Estimated by a model fitted to DFT

## monoclinic HfO2, nearest-neighbour configuration of C substituting for Hf and Si substituting for Hf
surrogate HSE06 results
remark: shallow levels aren't counted
-3/-4 charge-state transition energy above the VBM: 5.04 eV